Estimates, from a fitted model

# ML-estimated Poisson's ratio; ML-estimated formation enthalpy [eV/atom]; ML-estimated Debye θ [K]; ML-estimated shear modulus [gigapascals]
Ti₂Sm₂Se₇ = 0.28 -1.62 240 32.3
MgNdTe = 0.27 -1.18 230 27.2
Cd4S6Cl6O13 = 0.28 -1.24 200 9.9
N₆AlSiGe₄ = 0.23 -0.58 610 96
Ba2Zn2P2O = 0.24 -1.36 280 35.6
Ce₀.₁Pr₀.₉Ni₀.₇₉Bi₁.₉₈ = 0.31 -0.66 190 30.4
NaH0.99F0.01 = 0.18 -0.32 500 17.7
Cs7NbP4 = 0.32 -0.59 120 6.7
P4₂/nmc Zr₀.₈₇Y₀.₁₃O₁.₉₇₁ = 0.32 -3.78 530 79
SrZnC₂O₆ = 0.32 -2.11 440 37.2
SCoIn = 0.25 -0.45 330 55
Zr₀.₆₄Ce₀.₃₆O₂ = 0.31 -3.74 490 78
VNi1.98Re0.02 = 0.31 -0.13 470 91
MnCrBaGe₂ = 0.21 -0.41 280 40.0
W₂PbC₂S₄F₁₄ = 0.30 -1.90 170 7.6
Ir₂Hf = 0.30 -0.72 290 128
Ta4.9Nb0.1N6 = 0.26 -1.24 490 180
Lu₀.₉₅Er₀.₀₅ = 0.24 -0.12 180 29.0
C2/m Ti₄Fe₂Sr₂O₁₃ = 0.30 -2.97 520 69
ZrEr₄Si₃CN₈ = 0.24 -1.63 530 111
Hg₀.₆Zn₀.₄Te = 0.33 -0.32 160 17.5
Nb₂TiSi = 0.25 -0.57 460 103
H₆C₃SeN₂ = 0.30 -0.01 260 6.7
Ga₂Ta = 0.26 -0.21 330 75
Ti₀.₇₅Zr₀.₂₅C₀.₉₃ = 0.19 -0.98 840 179
K₃Si₂Br₁₁ = 0.28 -1.41 140 6.0
Fe₂Sc₃Te₃ = 0.26 -0.87 270 33.0
K2Ti3SnO9 = 0.28 -2.83 500 56
BeGd = 0.22 -0.10 290 37.9
Zr₃SiC₂ = 0.21 -1.01 600 123
Ti₀.₉₅Hf₀.₀₅ = 0.32 -0.03 370 45.4
Mn₀.₀₄₅₅Ni₀.₈₆₄₅Se₂ = 0.28 -0.34 280 37.2